Predictions of a model fitted to DFT for known or invented materials (not first-principles results)

Calculations on the In$_{0.1875}$Al$_{0.8125}$As$_{0.8125}$P$_{0.1875}$–AlAs heterointerface, pseudomorphic on GaAs(001) with ML-HSE06 + SOC (remark: this method failed a lab check) yield a valence band lineup (In$_{0.1875}$Al$_{0.8125}$As$_{0.8125}$P$_{0.1875}$ measured from AlAs) of 0.1 eV.

With ML-HSE06 + SOC, we obtain for In0.125Al0.6875Ga0.1875As/In0.625Al0.375P on InP(110) (remark: this method failed a lab check) a valence band lineup (In$_{0.125}$Al$_{0.6875}$Ga$_{0.1875}$As measured from In$_{0.625}$Al$_{0.375}$P) of 0.3 eV.